{"compound": "amorphous Al0.58Zr0.3Si0.12O1.71", "method": "ML-r²SCAN+rVV10", "remark": "a learned potential made the glass", "Young's modulus [GPa]": 135}